Surrogate-model predictions (not calculations):

When Sr2IBrCl2 (space group P4mm) is calculated with ML-r2SCAN+rVV10 shifted to the HSE06 gap, the predicted absorption onset relative to the band gap is 0.386 eV. When InSr6N5 (space group P6_3/mcm) is calculated with ML-r2SCAN shifted to the HSE06 gap, the predicted absorption onset relative to the band gap is 0.444 eV. We ran ML-r2SCAN shifted to the HSE06 gap on FrH5I2O6F4 (space group P2_1/c) and found that its predicted absorption onset relative to the band gap is 0.079 eV. We ran ML-r2SCAN shifted to the HSE06 gap + SOC on Bi4Al2Ba3 (space group C2/c) and found that its predicted absorption onset relative to the band gap is 0.185 eV.